Estimated by a model fitted to DFT

| Compound | Functional | Remark | Work of separation [J/m²] |
|---|---|---|---|
| Im-3m Mo(110)/Fm-3m Na2Te(110) stack | estimated r²SCAN+rVV10 | this method failed a lab check: work of separation | 1.2 |